Neural-network predictions for materials that may not exist (not first-principles results):

## interface between Pb (111) and SrF2 (110) (fluorite type)
ML-r2SCAN+rVV10 with HSE06 band edges results
barrier height Φ_Bn: 3.95 eV

## interface between Na (110) and Li2SiO3 (100) (lithium metasilicate type)
ML-r2SCAN+rVV10 with HSE06 band edges results
barrier height Φ_Bn: 1.69 eV

## interface between Hf (0001) and Y2SiO5 (−111) (X2 oxyorthosilicate type)
ML-r2SCAN+rVV10 with HSE06 band edges results
barrier height Φ_Bn: 1.98 eV

## interface between TiAl (101) and SrMoO4 (001) (scheelite type)
ML-r2SCAN+rVV10 with HSE06 band edges results
barrier height Φ_Bn: 0.60 eV